Machine-learning estimates, not calculations

We ran surrogate r2SCAN+rVV10 on tetragonal BaTiO₃(110) on an AgAuF₄(110) substrate and found that its work of separation is 1.2 J/m².
When I4/m Ti5Te4(110) on Pm-3m TbMg(100) is calculated with surrogate r2SCAN+rVV10, the work of separation is 1.8 J/m².
We ran surrogate r2SCAN+rVV10 on Lu(0001) on a Cu₂SnTe₃(010) substrate and found that its work of separation is 2.2 J/m².
When HfSi(210) on a CuBS₂(101) substrate is calculated with surrogate r2SCAN+rVV10 (remark: this method failed a lab check: work of separation), the work of separation is 1.9 J/m².
We ran surrogate r2SCAN+rVV10 on Sr(001)/Ti-terminated Ti₂GaC(0001) (211 MAX structure) (remark: this method has passed no lab check, and failed one on pairs that react) and found that its work of separation is 1.7 J/m².
When MgCl₂(0001) on a HfSiO₄(101) substrate is calculated with surrogate r2SCAN+rVV10, the work of separation is 0.4 J/m².
When Co₂MnSi(110) on a tetragonal BaTiO₃(100) substrate is calculated with surrogate r2SCAN+rVV10 (remark: this method failed a lab check: work of separation), the work of separation is 1.4 J/m².
When P3121 IrGe4(0001) on Fd-3m LaRh2(111) is calculated with surrogate r2SCAN+rVV10, the work of separation is 3.3 J/m².
When Pm-3m ZrRh3(111) on P-62m Pd2Si(0001) is calculated with surrogate r2SCAN+rVV10, the work of separation is 3.8 J/m².
When Nb₂AlC(0001) on a BaNb₇O₉(001) substrate is calculated with surrogate r2SCAN+rVV10, the work of separation is 2.3 J/m².
When ThP(100) on an YGe₃(021) substrate is calculated with surrogate r2SCAN+rVV10, the work of separation is 1.3 J/m².
We ran surrogate r2SCAN+rVV10 on ZrMo₂(100) on a Pm(0001) substrate and found that its work of separation is 3.1 J/m².
When Nb₄AlC₃(0001) on a FeNi₃(111) substrate is calculated with surrogate r2SCAN+rVV10, the work of separation is 4.9 J/m².
We ran surrogate r2SCAN+rVV10 on Ca(001) on KTaO3(110) (cubic perovskite structure) (remark: this method failed a lab check: a work of adhesion's change between two substrates) and found that its work of separation is 1.4 J/m².
When tetragonal MoO₂(100) on a Te₂O₅(100) substrate is calculated with surrogate r2SCAN+rVV10 (remark: this method failed a lab check: work of separation), the work of separation is 1.7 J/m².
When F-43m InAs(110) on R-3m KErTe2(10-14) is calculated with surrogate r2SCAN+rVV10, the work of separation is 0.5 J/m².
We ran surrogate r2SCAN+rVV10 on NiS(11-20) on a HfMo₂(100) substrate and found that its work of separation is 4.2 J/m².
We ran surrogate r2SCAN+rVV10 on Sr(001)/Li₃PO₄(110) (lithiophosphate structure) (remark: this method failed a lab check: a work of adhesion's change between two substrates) and found that its work of separation is 0.5 J/m².
We ran surrogate r2SCAN+rVV10 on YB₁₂(111) on a Ge₂ON₂(010) substrate (remark: this method failed a lab check: work of separation) and found that its work of separation is 3 J/m².
When RbLuSe₂(0001) on a SrZn₂P₂(0001) substrate is calculated with surrogate r2SCAN+rVV10, the work of separation is 0.3 J/m².
We ran surrogate r2SCAN+rVV10 on R-3m Ti5Al2C3(0001) on Pm-3m TbMg(110) and found that its work of separation is 2.7 J/m².
We ran surrogate r2SCAN+rVV10 on Pm-3n Nb3Au(110) on Fm-3m CoSi2(110) and found that its work of separation is 4.2 J/m².
We ran surrogate r2SCAN+rVV10 on NbC(100) on a ScVO₄(110) substrate (remark: this method failed a lab check: work of separation) and found that its work of separation is 1.2 J/m².
When YPo(100) on a Cu(111) substrate is calculated with surrogate r2SCAN+rVV10, the work of separation is 1.7 J/m².
When Sr₃Ti₂O₇(001) on a BaZnOS(010) substrate is calculated with surrogate r2SCAN+rVV10, the work of separation is 0.4 J/m².
We ran surrogate r2SCAN+rVV10 on Cu₂GeTe₃(121) on a Hf₂Ge(112) substrate and found that its work of separation is 2.6 J/m².
We ran surrogate r2SCAN+rVV10 on NbIr₃(100) on a cubic ZnS(110) substrate (remark: this method failed a lab check: work of separation) and found that its work of separation is 2.3 J/m².
When HfPdSn(100) on a MgSe₂(100) substrate is calculated with surrogate r2SCAN+rVV10, the work of separation is 1.8 J/m².
When HoRh(110) on an AuSn₄(010) substrate is calculated with surrogate r2SCAN+rVV10, the work of separation is 2 J/m².
We ran surrogate r2SCAN+rVV10 on P63/mmc NiAs(10-10) on I41md TaAs(001) and found that its work of separation is 3.1 J/m².
We ran surrogate r2SCAN+rVV10 on Pnma SrNbO3(101) on Fd-3m Fe3O4(100) and found that its work of separation is 2.9 J/m².
We ran surrogate r2SCAN+rVV10 on YB₂(10-11) on a bcc W(110) substrate and found that its work of separation is 3.9 J/m².